Surrogate-model predictions

{"formula": "monoclinic HfO2", "sg": "P21/c", "case": "fluorine replacing an oxygen atom paired with a cobalt atom at an interstitial site", "xc": "estimated HSE06", "neutral-state association energy [eV]": 0.98}
{"formula": "fluorite CaF2", "case": "nearest-neighbor pair of Mn substituting for Ca and Ga on the F site", "xc": "ML-estimated HSE06", "remark": "shallow levels aren't counted", "transition level below conduction band (+4/+2) [eV]": 6.3}
{"formula": "GaN", "sg": "P63mc", "case": "substitutional Li on the Ga sublattice diffusing with a Ga vacancy, q = -5, wurtzite", "xc": "estimated HSE06", "migration enthalpy [eV]": 1.92}
{"formula": "theta-Al2O3", "sg": "C2/m", "case": "single P atom replacing Al in the first coordination shell of a vacancy left by a missing O atom", "xc": "ML-estimated HSE06", "remark": "shallow levels aren't counted", "ε(0/-1) referenced to the valence band edge [eV]": 5.45}
{"formula": "β-Ga2O3", "case": "K on the Ga sublattice and O at an interstitial site on neighbouring sites", "xc": "estimated HSE06", "remark": "shallow levels aren't counted", "ε(+1/0) above the valence band maximum [eV]": 1.15}
{"formula": "diamond", "case": "complex of oxygen at a carbon site and interstitial cobalt", "xc": "ML-estimated HSE06", "binding energy (positive if they attract) (Fermi level at the valence band's top) [eV]": -0.48}
{"formula": "silicon", "case": "O_Si-Pt_Si pair", "xc": "ML-estimated HSE06", "binding energy associated with O_Si(+1) + Pt_Si(+1) → O_Si–Pt_Si(+2) [eV]": 1.54}
{"formula": "hexagonal La2O3", "case": "La vacancy beside Sc on the La site", "xc": "surrogate HSE06", "binding energy in the neutral charge state [eV]": 0.48}
{"formula": "alpha-Ge", "case": "nearest-neighbor pair of a Fe atom at an interstitial site and As on the Ge site", "xc": "estimated HSE06", "binding energy for all-neutral constituents [eV]": 0.04}
{"formula": "ZnO", "case": "interstitial Al atom with charge +1, wurtzite", "xc": "estimated r2SCAN", "rate-limiting migration barrier [eV]": 1.1}
{"formula": "3C-SiC", "sg": "F-43m", "case": "complex of oxygen on the carbon site and a Cr_i interstitial", "xc": "estimated HSE06", "binding energy (positive if they attract) (O_C(+1) + Cr_i(0) → O_C–Cr_i(+1)) [eV]": 1.46}
{"formula": "cubic Y2O3", "sg": "Ia-3", "case": "Sb_Y substitution paired with an extra, interstitial Be atom", "xc": "surrogate HSE06", "reaction energy gain for Sb_Y(-2) + Be_i(0) → Sb_Y–Be_i(-2) [eV]": 1.36}